# Learned estimates of DFT results for real and hypothetical materials

Calculations on RbSn4(PO4)3 in R3c with ML-r2SCAN meta-GGA (remark: without LO-TO splitting) yield a highest optical phonon frequency at Γ of 1157 cm^-1.

Calculations on Ta2C in P-3m1, no. 164 with ML-r²SCAN, quasi-harmonic to first order yield a r²SCAN orientation-averaged coefficient of linear thermal expansion at 300 K of 4.4 ×10⁻⁶ K⁻¹.

With ML-r²SCAN+rVV10, we obtain for amorphous Nb63Ti37 oxynitride with 50% N (remark: a learned potential made the glass) an energy of formation of -2.12 eV atom⁻¹.

Calculations on WO3(010) surface in Pnma, no. 62 with ML-r2SCAN meta-GGA yield a VBM depth below vacuum of 8.47 eV.

With ML-r²SCAN+rVV10, we obtain for Ca3HgO4 in Pmmn, no. 59 a hole eff. mass of 1.54 m₀.

With ML-r2SCAN meta-GGA, we obtain for the (130) surface of La3Ni2Ge3 in Cmcm a WF of 3.15 eV.

Calculations on kanonaite (MnAlSiO5) with ML-r2SCAN meta-GGA yield an ε_s of 7.4.

With ML-r2SCAN meta-GGA, we obtain for K3NaTe4P2Se2 in P21/c a conduction-band effective mass of 0.69 m₀.

With ML-r²SCAN+rVV10, we obtain for InB3As4(010) surface in Pmn21, no. 31 a surface energy per unit area of 0.81 J/m².

Calculations on ML α-In2Se3 (octahedral In down) contacted by AuAl2 (111) with ML-r²SCAN+rVV10 with HSE06 band edges (remark: this method failed a lab check) yield a Φ_Bn of -0.44 eV.

Calculations on the (10-17) surface of Sr6Tl2Mo2O11 in R-3m with ML-r2SCAN meta-GGA yield a surface energy per unit area of 0.62 J/m².

With ML-r2SCAN meta-GGA, we obtain for Fe67B20P10Ga3 metallic glass (remark: a learned potential made the glass) an energy of formation of -0.06 eV atom⁻¹.

With ML-r²SCAN+rVV10, we obtain for Yb (111) on top of Pd (111) (remark: this method failed a lab check) a work of separation of 3.95 J/m².

With ML-r2SCAN meta-GGA, we obtain for the a-ZrO2/Zr3Co interface (remark: a learned potential made the glass) an unrelaxed interfacial separation energy per unit area of 3.92 J/m².

Calculations on P63/mmc Os(0001) on Pmc21 ScAlN2(010) [wurtzite (10-10)] with ML-r²SCAN+rVV10 (remark: this method failed a lab check) yield a work of separation of 2.71 J/m².

With ML-r²SCAN and r²SCAN+rVV10, we obtain for BiScTe3 in P2/m, no. 10 an ε_s of 32.7.